# ML estimates for materials that may not exist

formula  space group  functional  birefringence
MgNiPdO$_{4}$  P2/m  ML-r2SCAN+U and HSE06  0.49